The following values are all machine-learning estimates of the named functional's results, rather than calculations or measurements. Some random noise has been added.

The ML-estimated DFT-r2SCAN prediction for the dopant segregation energy (positive if the dopant prefers the semiconductor interior to every interface site) of B on the Si sublattice at the interface of NiSi<sub>2</sub> on Si(110) (remark: an idealized interface) is about -0.34 eV.
For the energy of segregation (dopant at the optimal interface site minus dopant in the semiconductor) of B substituting for Si at the junction of Y<sub>0.6</sub>B<sub>0.4</sub>O<sub>1.5</sub> and Si(001) (remark: an idealized interface; a learned potential made the glass), ML-estimated DFT-r2SCAN yields about 0.09 eV.
This section concerns substitutional As where PdIn meets Ge(001) (remark: an idealized interface), whose dopant segregation energy in ML-estimated DFT-r2SCAN is -0.6 eV.
With exchange and correlation described by ML-estimated DFT-r2SCAN, the best-site segregation energy for an interface between Hf<sub>3</sub>Si<sub>2</sub> and Ge(111) containing one Al atom in an interstitial position (remark: an idealized interface) is -3.0 eV.
ML-estimated DFT-r2SCAN energy of segregation (dopant at the optimal interface site minus dopant in the semiconductor) for an extra N atom between lattice sites located at the Si(001)/BaSi<sub>6</sub> boundary (remark: an idealized interface): about -2.7 eV.
When a single B atom replacing Si at the interface between Y<sub>0.8</sub>Sr<sub>0.2</sub>O<sub>1.4</sub> and Si(001) (remark: an idealized interface; a learned potential made the glass) is treated with ML-estimated DFT-r2SCAN, the segregation energy per dopant atom is -0.3 eV.
Method: ML-estimated DFT-r2SCAN; property: segregation energy (negative when the best interface site is more stable than a site inside the semiconductor); structure: the P_Si substitutional defect at the buried interface of SiO<sub>2</sub>-covered SiGe<sub>3</sub>(001) (remark: an idealized interface; a learned potential made the glass); value: about -0.6 eV.
The interface segregation energy (referenced to the dopant inside the semiconductor, negative if the best interface site attracts it) obtained with ML-estimated DFT-r2SCAN for C substituting for Si at an interface site in the Er<sub>2</sub>Pt/Si(001) stack (remark: an idealized interface) is -1.2 eV.
We consider TaMoN on Ge(001) with an interstitial Nb atom at the interface (remark: an idealized interface), for which the ML-estimated DFT-r2SCAN segregation energy (minimum dopant energy over interface sites minus its energy within the semiconductor) is -3.6 eV.
For Te on a host lattice site at an interface site in the Si<sub>0.7</sub>Ge<sub>0.3</sub>O<sub>2</sub>/Si(001) stack (remark: an idealized interface; a learned potential made the glass), the ML-estimated DFT-r2SCAN energy of segregation (dopant at the optimal interface site minus dopant in the semiconductor) is -2.0 eV.
Note that the ML-estimated DFT-r2SCAN segregation energy (negative when the best interface site is more stable than a site inside the semiconductor) for As occupying one Si site at the Si(110) face beneath a layer of HfOs (relaxed from COD 1523505) (remark: an idealized interface) is about -0.8 eV.
The ML-estimated DFT-r2SCAN result for the segregation energy (final minus initial energy as the dopant leaves the semiconductor interior for the best interface site) of Se on the Si sublattice at the interface between HfN and Si(001) (remark: an idealized interface) is -0.88 eV.
For a system consisting of the Zn-on-Si substitution at the boundary between Si(001) and a film of TiPdGe (remark: an idealized interface), the ML-estimated DFT-r2SCAN segregation energy per dopant atom is -2.2 eV.
System: the Zr interstitial at the buried interface of YCu<sub>5</sub> (relaxed from COD 2106139)-covered Si(001) (remark: an idealized interface); functional: ML-estimated DFT-r2SCAN; segregation energy (dopant energy at the best interface site minus that inside the semiconductor): about -3.1 eV.
The table lists the ML-estimated DFT-r2SCAN energy of segregation (dopant at the optimal interface site minus dopant in the semiconductor) for Be on a host lattice site at the interface that Si(001) forms with Ni<sub>3</sub>Sb (remark: an idealized interface) as -1.52 eV.
